Surrogate-model predictions for known or invented materials (not first-principles results).

At the ML-r2SCAN+rVV10 level, Se9S6F5 (P-6) shows a modulus of elasticity in shear of 5.8 GPa. According to ML-DFT (r2SCAN), HfMn2AgBr3 (C2/m) has a formation energy of -0.69 eV atom⁻¹.